| crystal | symmetry | theory | result |
|---|---|---|---|
| Sr₂PdP₃ | Fmmm | ML-DFT-r2SCAN | DOS at the Fermi level (SOC included) 0.362 per eV per atom |
| Tl₂HgReBr₈ | P-1 | ML-r²SCAN+rVV10 shifted to the HSE06 gap | birefringence at 589 nm 0.200 |
| Sc2Co2Sn | Cmmm | ML-DFT-r2SCAN | DOS at the Fermi level (SOC included) 0.425 per eV per atom |
| GeS(001) (Pnma)/ZnGeAs₂(100) (I-42d) interface | - | ML-r²SCAN+rVV10 with HSE06 band edges | conduction-band offset (GeS minus ZnGeAs₂) 0.32 eV |